These calculated values have been blurred a little, so none is exact.

Evaluating the pairing energy for B(Si)• + N(O)• -> (B(Si)-N(O))•• (positive means attraction) for B on Si's site next to N on O's site in alpha-quartz SiO2 (P3221) (remark: B_Si–N_O(+2) has rearranged away from the named sites; the host may rearrange around B_Si–N_O(+2)) with approximate r2SCAN gives 2.04 eV.
System: an iron interstitial defect next to an indium substitutional (Fe(i)–In(Si)) in diamond cubic Si (Fd-3m, No. 227); functional: approximate HSE06; pairing energy for p-type limit, E_F = E_v (positive means attraction): about 0.99 eV.
Entry for F on O's site next to Zn on Sn's site in rutile SnO2 (P42/mnm): approximate HSE06 pairing energy for F(O)• + Zn(Sn)× -> (F(O)-Zn(Sn))• (positive means attraction) = about 0.8 eV.
Based on approximate PBE0, the pairing energy for Ga(Al)′′ + Hf(Al)′ -> (Ga(Al)-Hf(Al))′′′ (positive means attraction) for Ga on Al's site next to Hf on Al's site in α-Al2O3 (R-3c) (remark: some electrons of Ga_Al–Hf_Al(-3) may be the host's own; some electrons of Ga_Al(-2) may be the host's own) is estimated at 0.83 eV.
The table lists the approximate r2SCAN pairing energy for F(O)• + H(i)• -> (F(O)-H(i))•• (positive means attraction) for a hydrogen interstitial defect next to fluorine incorporated on the oxygen sublattice (H(i)–F(O)) in ordered Hf0.5Zr0.5O2 (Pc, No. 7, ordered alloy structure) as about 0.35 eV.
If approximate r2SCAN is used for La on Zr's site next to P on Si's site in ZrSiO4 (I41/amd), the resulting pairing energy for La(Zr)× + P(Si)• -> (La(Zr)-P(Si))• (positive means attraction) is 0.1 eV.
